Estimated by a model fitted to DFT

## CuPd(110) on MoO3(100) (molybdite structure)
estimated r2SCAN+rVV10 results
remark: this method failed a lab check: a work of adhesion's change between two substrates
interfacial cleavage energy: 0.9 J m-2